Q: What does ML-r²SCAN give for Y2ScCrC3 (space group Cmmm)?
A: The elastic constant (C12) is 68 GPa.

Q: What does ML-r²SCAN give for Y2Ni4Sc3Si (space group P-4m2)?
A: The elastic constant (C12) is 74 GPa.

Q: What does ML-r2SCAN+rVV10 give for Bi2GaSnTe6 (space group P-1)?
A: The elastic constant (C12) is 17 GPa.

Q: What does ML-r²SCAN give for Dy4AsS3 (space group Pm-3m)?
A: The elastic constant (C12) is 27 GPa.

Task: estimate the ML-r²SCAN result for Sc2Co2Si2C (space group C2/m).
Answer: elastic constant (C12) 91 GPa

Q: What does ML-r²SCAN give for CaIrGe2Al (space group P-4m2)?
A: The elastic constant (C12) is 61 GPa.

Q: What does ML-r²SCAN give for BaLa2Zn (space group Fmmm)?
A: The elastic constant (C12) is 13 GPa.

Q: What does ML-r²SCAN give for K2HgGeS4 (space group I-42m)?
A: The elastic constant (C12) is 18 GPa.

Q: What does ML-r²SCAN give for La6TiBi2 (space group P-62m)?
A: The elastic constant (C12) is 30 GPa.

Q: What does ML-r²SCAN give for Ca2Rh3GaGe4 (space group P-4m2)?
A: The elastic constant (C12) is 78 GPa.

Task: estimate the ML-r²SCAN result for Na2Li4Sn3F18 (space group P1).
Answer: elastic constant (C12) 21 GPa

Q: What does ML-r²SCAN give for Rb2LiAsO4 (space group Cmc21)?
A: The elastic constant (C12) is 23 GPa.